# Predictions of a model fitted to DFT (not calculations)

[ML-r2SCAN+rVV10 with HSE06 band edges] I4/mmm TiAl3(112) on Pmc21 InGaN2(110) [wurtzite (10-10)] (remark: this method failed a lab check): φBn = -0.27 eV
[ML-DFT-r2SCAN] Ca2YSbS6 [R-3]: predicted energy band gap = 1.42 eV
[ML-DFT-r2SCAN] Hf3Nb4As8 [P63/mmc], (20-21) facet: surface formation energy = 1.36 J m⁻²
[ML-DFT-r2SCAN] Ti with K in solid solution (900 K): segregation free energy at grain boundaries (ΔF_seg) = -0.48 eV
[ML-HSE06 with spin-orbit coupling where it matters, averaged at 300 K, over all directions] Cs2PbAu4I7Cl3 [Fm-3m]: average effective mass of holes with the HSE06 hybrid functional = 0.72 m_0
[ML-r2SCAN+rVV10] Mo(110) on Ta3N5(011) (pseudobrookite structure) (remark: this method failed a lab check): ideal work of separation = 2.65 J m⁻²
[ML-DFT-r2SCAN] magnesium [P63/mmc], dilute limit of Si doping: enthalpy of solution from the pure element = 0.08 eV
[ML-HSE06 + spin-orbit coupling] interface of InxAl1−xAs (x = 0.5) with HgxCd1−xS (x = 0.5625), pseudomorphic on InP(001) (remark: this method failed a lab check): ΔEv (In0.5Al0.5As relative to Hg0.5625Cd0.4375S) = 0.59 eV